Task: estimate the ML-HSE06 with spin–orbit coupling result for GaAs/Al0.625Ga0.375As0.5Sb0.5 on a (001) In0.75Ga0.25P substrate (remark: this method failed a lab check).
Answer: conduction band discontinuity ΔEc (positive if higher in Al0.625Ga0.375As0.5Sb0.5) 0.55 eV